Machine-learning estimates, not calculations

Hf(0001) [P6_3/mmc]/SrIn2O4(100) [Pnma] by ML-r²SCAN+rVV10 (remark: this method failed a lab check: work of separation) → ideal work of separation 4.51 J m⁻²
LaB6(111) [Pm-3m]/Ni3Si(111) [Pm-3m] by ML-r²SCAN+rVV10 → ideal work of separation 2.73 J m⁻²